Estimates, from a fitted model

# ML-estimated fundamental gap [eV]; ML-estimated high-frequency dielectric constant; ML-estimated static dielectric constant
Fe₂GeTe₄ (space group Pnma), 0.23 16.8 19.6
Ba₂Ni₀.₇₁Zn₀.₂₉SO₆, 4.10 3.26 11.3
B₂Se₂.₄₆S₀.₅₄, 2.49 5.2 5.7
F₆H₈N₂Sn, 6.89 2.13 5.7
CsPbBr2.45Cl0.55, 2.48 3.97 24.5
PtCuO2, 1.26 8.3 10.3
Ca₂Fe₄O₁₀Sr₂, 1.92 4.87 20.3
CsPb2Cl1.71Br3.29, 3.88 4.26 22.9
Al0.27Sn0.73O2, 4.20 3.76 12.0
Ag₄O₅Se (space group C2/c), 1.59 5.2 9.9
B₃BiS₁₂Sr₆, 2.39 5.1 14.1
Ce₂CuRbS₄, 1.81 5.2 12.6
NaZn₀.₉₇Sr₀.₀₃BO₃, 3.23 2.68 8.9
MnGa2S3.9Te0.1, 3.44 5.4 9.0
KAl5MgO9, 6.45 2.55 7.7
Rb₁.₇₅K₀.₂₅VAgS₄, 1.80 4.59 8.2
Cu₁.₈Ag₀.₂ZnSnS₄, 1.49 7.3 10.6
Zr2Sr4W3O14, 1.01 4.78 21.2
K2TiO3, 4.21 3.05 10.4
Cs₂S₈Sn₃Zn, 2.77 4.51 9.1
CrCuP₁.₆As₀.₄S₆, 1.28 7.3 9.9
CeFSe, 2.07 5.1 14.8
Sb3FO4, 3.33 4.39 13.7
BaGeTe₄Zn, 1.11 7.8 12.1
O₁₀STa₃, 4.03 4.04 24.1
Sn0.75Pb0.25Nb2O6, 2.50 6.5 112
Ge₂MnNa₆O₈, 3.26 2.62 7.6
Sr₂V₂Se₂.₅₅Te₀.₄₅O₁₃, 2.79 3.87 12.7
Sb₂Se₅Zr, 0.98 13.4 64
Yb₂Al₀.₄Si₂.₆N₃.₅O₃.₅, 3.33 3.68 10.7
K4Sr3Si2P6, 1.74 6.0 13.0
Li₀.₀₃Ag₀.₉₇GaSe₂, 1.80 6.9 9.7